At the ML-r2SCAN meta-GGA level, monoclinic Sn4NiSe2Te (space group P2/m) shows a bulk modulus B_0 of 58 GPa. According to ML-r2SCAN meta-GGA, the neutral V_P defect in hexagonal ZrOsP (space group P-62m) (P-rich limit) has a formation energy of 2.22 eV. At the ML-r2SCAN+rVV10 level, non-crystalline La0.32Sb0.35Te0.33 (remark: a learned potential made the glass) shows a Young's modulus of 39.3 GPa. At the ML-r2SCAN+rVV10 level, orthorhombic SbTeCl (space group Pnma) shows an estimated energy gap of 1.27 eV. At the ML-r2SCAN meta-GGA level, orthorhombic Zr3Cd5 (space group Cmcm) shows a ħω_p of 2.76 eV. At the ML-r2SCAN+rVV10 level, Rh (100) [Fm-3m] on a Cu3TaSe4 (100) [P-43m] substrate (remark: this method failed a lab check) shows an interfacial work of separation of 1.79 J/m^2. At the ML-r2SCAN+rVV10 level, the Ga_Fe–Fe_Ga double antisite in monoclinic Al4Ga6Fe3Co2Se20 (space group Cm) (charge: 0) shows a swap energy ΔE_swap for two nearby atoms of 0.12 eV. According to ML-r2SCAN+rVV10, Al (001) bonded to fluorite-structured NiSi2 (111) (remark: this method failed a lab check) has an interfacial work of separation of 2.00 J/m^2. At the ML-HSE06 + SOC level, the junction between ZnCdTe (Zn content 6.25%) and CdTe (substrate: CdTe(001)) (remark: this method failed a lab check) shows a conduction band lineup (CdTe measured from Zn0.0625Cd0.9375Te) of -0.01 eV. At the ML-r2SCAN+rVV10 level, non-crystalline Zn0.71Ge0.14Hf0.1Sn0.05O1.29 (remark: a learned potential made the glass) shows an energy of formation ΔE_f of -1.89 eV atom⁻¹. According to ML-evGW0, monoclinic Sr2HgMoO6 (space group Cc) has an estimated energy gap of 3.91 eV. At the ML-r2SCAN meta-GGA level, the neutral V_N defect in tetragonal BaMn4N3 (space group P4/mmm) (N-rich limit) shows a formation energy of 2.05 eV. According to ML-HSE06 hybrid DFT, the Sr_Cs defect in triclinic CsAsH2Cl8 (space group P-1) (remark: further charges may be stable) has a charge-state transition level (1+/0) referenced to the VBM of 2.29 eV. According to ML-HSE06 hybrid DFT, amorphous La48Ga44Y8 oxide (remark: a learned potential made the glass) has an estimated energy gap including band tails of 4.74 eV. At the ML-r2SCAN+rVV10 with HSE06 band edges level, a film of ZnCr2O4 (100) [Fd-3m] on MoTe2 (0001) [P63/mmc] shows a valence band lineup (ZnCr2O4 measured from MoTe2) of -2.25 eV. According to ML-r2SCAN+rVV10, non-crystalline Sn0.49Ge0.11Te0.16S0.24 (remark: a learned potential made the glass) has an energy of formation ΔE_f of -0.10 eV atom⁻¹. According to ML-r2SCAN meta-GGA, a spinel LiAl5O8(111) slab has an ionization potential of 5.62 eV. According to ML-r2SCAN+rVV10, non-crystalline Si0.62Al0.28Zn0.1O1.76 (remark: a learned potential made the glass) has an energy of formation ΔE_f of -2.90 eV atom⁻¹. At the ML-r2SCAN+rVV10 with HSE06 band edges level, a HfTe2 contact to 1L InSe (remark: this method failed a lab check) shows an E_c − E_F at the interface of 0.81 eV. At the ML-r2SCAN meta-GGA level, a neutral Ti vacancy in Ca2Ti3O8 (space group P63mc) (Ti-rich) shows a formation energy of 12.67 eV. According to ML-HSE06 hybrid DFT, monoclinic Tl2WO6 (space group P2/c) has an estimated energy gap of 2.41 eV. At the ML-r2SCAN meta-GGA level, amorphous Se77P23 oxynitride with 49% N (remark: a learned potential made the glass) shows a static dielectric constant ε_0 of 9.4. According to ML-r2SCAN+rVV10, non-crystalline Zr0.32Al0.3Si0.2Hf0.18O1.85 (remark: a learned potential made the glass) has a Young's modulus of 124 GPa. At the ML-r2SCAN+rVV10 level, amorphous Ca50Hf35Ti15 oxide (remark: a learned potential made the glass) shows an energy of formation ΔE_f of -3.48 eV atom⁻¹.